# Predictions of a model fitted to DFT for known or invented materials

[ML-r²SCAN] Ga4In6Mn2Nb3Ni9 (21-30) (P63/mmc): E_vac − EF = 4.37 eV
[ML-r²SCAN] Cr13Ge2 (1-21) (P-1): E_vac − EF = 4.49 eV